Rough figures, taken from calculations and perturbed at random.

With the approximate DFT (r2SCAN) functional, the band line-up shift (GaP minus Si) for N in place of Si at the interface of GaP on Si(001) (1.69×10¹⁴ per cm²) (remark: another sort of site lies lower) works out to about -0.1 eV.
Note that the approximate PBE0 (+/0) CTL above the VBM for the Y–Zr complex (Y_{Hf}–Zr_{Hf}) in hafnium dioxide (HfO₂) (Pca2₁) is 0.98 eV.
In the case of a vertical GeSe/Sb₂Te₂Se heterostructure of monolayers (remark: this method failed a lab check: barrier for holes), the valence band offset (Sb₂Te₂Se relative to GeSe) from approximate r2SCAN+rVV10 with HSE06 band edges is about -0.2 eV.
Entry for Cl on O's site next to a vacancy of Al in alpha-Al2O3 (R-3c) (remark: Cl_O–v_Al(+3) can rearrange into a lower defect; Cl_O–v_Al(+2) can rearrange into a lower defect; Cl_O–v_Al can rearrange into a lower defect): approximate hybrid DFT (HSE06) (3+/2+) CTL above the VBM = 0.0 eV.
The approximate PBE0 value of the metastable (-/2-) CTL above the VBM for the Si–vacancy complex (Si_{N}–V_{N}) in β-silicon nitride (P6₃/m) is about 4.1 eV.
The approximate hybrid DFT (HSE06) data give the change in band lineup (In₀.₅Ga₀.₅As minus InP) for the Sb-on-As or Sb-on-P substitutional defect at the interface of In₀.₅Ga₀.₅As on (001) InP (1.43×10¹⁴ per cm²) as about 0.01 eV.
Next is the Ge-on-Al or Ge-on-Ga substitutional defect at the interface of Al₀.₂₅Ga₀.₇₅N on (0001) GaN (2.85×10¹⁴ per cm²), where approximate hybrid DFT (HSE06) puts the energy to transfer the dopant from the Al₀.₂₅Ga₀.₇₅N interior to the interface at about -0.10 eV.
For Ga replacing Ge or Si at the interface between Ge and the Si(001) substrate (1.69×10¹⁴ per cm²), approximate hybrid DFT (HSE06) gives the segregation energy from bulk Si as about -0.6 eV.
